Surrogate-model predictions for materials that may not exist (not simulated directly):

ML-r2SCAN+rVV10 with HSE06 band edges predicts that antifluorite Li2O (111)/cubic PbTe (100) has a valence offset (film less substrate) of -1.0 eV. ML-r2SCAN+rVV10 predicts that intermetallic ZrIrCuSn [Imma] has a formation energy of -0.5 eV per atom.